Surrogate-model predictions

{"compound": "hexagonal Ta2AlC (0001) grown on Fe2P-type Pd2Si (0001)", "method": "surrogate r²SCAN+rVV10", "ideal work of separation [J m-2]": 4.32}
{"compound": "cubic YB6 (111) grown on NaCl-type ThP (100)", "method": "surrogate r²SCAN+rVV10", "ideal work of separation [J m-2]": 1.46}
{"compound": "A15 Cr3Si (111) grown on hexagonal Ta4AlC3 (0001)", "method": "surrogate r²SCAN+rVV10", "ideal work of separation [J m-2]": 5.52}
{"compound": "orthorhombic YGe (001) grown on orthorhombic Cs2S3 (110)", "method": "surrogate r²SCAN+rVV10", "remark": "this method failed a lab check: work of separation", "ideal work of separation [J m-2]": 0.94}
{"compound": "tetragonal TmOI (001) grown on cubic NbRuSb (100)", "method": "surrogate r²SCAN+rVV10", "ideal work of separation [J m-2]": 0.75}
{"compound": "rhombohedral SrSn2As2 (0001) grown on tetragonal Sn (101)", "method": "surrogate r²SCAN+rVV10", "ideal work of separation [J m-2]": 0.62}
{"compound": "Cmcm VB(111) on I4/mcm BaTe2(112)", "method": "surrogate r²SCAN+rVV10", "remark": "this method failed a lab check: work of separation", "ideal work of separation [J m-2]": 1.51}
{"compound": "full-Heusler Co2FeAl (110) grown on cubic MnO (100)", "method": "surrogate r²SCAN+rVV10", "remark": "this method failed a lab check: work of separation", "ideal work of separation [J m-2]": 1.43}